Machine-learning estimates, not calculations

ML-estimated r2SCAN+rVV10 predicts that P6_3/mmc Mo2GaC (0001) grown on I4/mmm VNi3 (101) has a work of separation of 5.49 J/m².
ML-estimated r2SCAN+rVV10 gives Pm-3m ZrRu (111) grown on P4_2/mnm CrO2 (101) a work of separation of 3.87 J/m².
ML-estimated r2SCAN+rVV10 gives the interface between Hf (0001) and RuB2 (210) (remark: this method has passed no lab check, and failed one on pairs that react) a work of separation of 5.01 J/m².
ML-estimated r2SCAN+rVV10 gives Fd-3m LaRh2(110) on Pm-3m LaSn3(110) a work of separation of 2.78 J/m².
ML-estimated r2SCAN+rVV10 gives P63mc MoN(10-10) on Pm-3m CsPbBr3(110) (remark: this method failed a lab check: work of separation) a work of separation of 1.01 J/m².
ML-estimated r2SCAN+rVV10 gives Cmcm FeAl6 (001) grown on P6_3/mmc RhTe (10-10) a work of separation of 1.87 J/m².
ML-estimated r2SCAN+rVV10 gives Pmn2_1 Ag3PS4 (100) grown on P3_121 BiPO4 (10-10) a work of separation of 0.33 J/m².
ML-estimated r2SCAN+rVV10 predicts that P2_1/c MoO2 (10-1) grown on Fm-3m Co2MnSi (110) has a work of separation of 1.82 J/m².
ML-estimated r2SCAN+rVV10 predicts that P6/mmm La10Si8O3(10-10) on Fd-3m HfMo2(111) has a work of separation of 3.31 J/m².
ML-estimated r2SCAN+rVV10 predicts that the interface between Pb (111) and TiN (110) (remark: this method has passed no lab check, and failed one on pairs that react) has a work of separation of 1.58 J/m².
ML-estimated r2SCAN+rVV10 predicts that Pa-3 MgTe2(100) on R-3m NaRhO2(10-14) has a work of separation of 0.77 J/m².
ML-estimated r2SCAN+rVV10 predicts that Pm-3m ZrRu(110) on Fd-3m YRh2(111) has a work of separation of 3.48 J/m².
ML-estimated r2SCAN+rVV10 predicts that Fm-3m LaS (100) grown on Pnnm PtGe2 (110) has a work of separation of 1.63 J/m².
ML-estimated r2SCAN+rVV10 predicts that R-3m PtCoO2 (0001) grown on Cmce Ga (100) has a work of separation of 5.07 J/m².
ML-estimated r2SCAN+rVV10 gives P6/mmm HfB2 (11-20) grown on I-43d Bi4Ge3O12 (100) (remark: this method failed a lab check: work of separation) a work of separation of 1.94 J/m².
ML-estimated r2SCAN+rVV10 predicts that Pnma TiSi(001) on P-6m2 MoP(0001) has a work of separation of 4.36 J/m².